A fitted model's guesses for possibly hypothetical materials.

We ran ML-r2SCAN on LiAl<sub>2</sub>O<sub>2</sub>N (Pmc2<sub>1</sub>, No. 26) and found that its elastic constant (C11) is 277 GPa.